TiBa2SiP4 (I-4, No. 82) was studied in ML-r2SCANh, where its total (electronic + ionic) dielectric constant equals 18.0. Within ML-r2SCAN+rVV10, amorphous Ga94Hf6 oxynitride with 16% N (remark: a learned potential made the glass) is found to have a ρ of 5.64 g/cm³.